Neural-network predictions for real and hypothetical materials:

Crystal & Symmetry & Case & Method & Remark & Result \\
\hline
Sr$_{5}$CaS$_{6}$ (strontium calcium sulfide) & C2/m & - & ML-r²SCAN+rVV10 & without LO-TO splitting & highest-frequency Γ mode without LO–TO splitting 263 cm^-1 \\
K2Hf(NH2)6 & R-3c & - & ML-r2SCAN & - & shear modulus 9.2 GPa \\
Ti(0001) on NaF(001) (rock salt structure) & - & - & ML-r²SCAN+rVV10 & this method failed a lab check & ideal work of separation (W$_{sep}$) 0.66 J/m2 \\
Al$_{7}$CoGe$_{7}$PbO$_{28}$ & P2$_{1}$/c & - & ML-HSE06 & without LO-TO splitting & highest-frequency Γ mode without LO–TO splitting 958 cm^-1 \\
Co$_{7}$TaO$_{12}$ (cobalt tantalum oxide) & P1 & - & ML-r²SCAN+U+rVV10 & without LO-TO splitting & highest-frequency Γ mode without LO–TO splitting 743 cm^-1 \\
Ba$_{0.5}$Sr$_{0.5}$Zr$_{0.25}$Sn$_{0.75}$O$_{3}$/K$_{x}$Ag$_{1-x}$NbO$_{3}$ (x = 0.5), strained to SrSnO$_{3}$ (001) & - & - & an ML model of a dielectric-dependent hybrid+SOC & this method failed a lab check & CBM of K$_{0.5}$Ag$_{0.5}$NbO$_{3}$ relative to Ba$_{0.5}$Sr$_{0.5}$Zr$_{0.25}$Sn$_{0.75}$O$_{3}$ -1.66 eV \\
Ba$_{4}$Tl$_{4}$SnSe$_{12}$ (barium thallium tin selenide) & P$\bar{4}$2$_{1}$c & (100) face, from the bulk band edges & ML-HSE06 & - & ionisation energy 5.62 eV \\
(210)-oriented Ca$_{2}$BN surface & Pnma & - & ML-RPBE & - & DFT-RPBE adsorption energy E$_{ads}$ of O -2.29 eV \\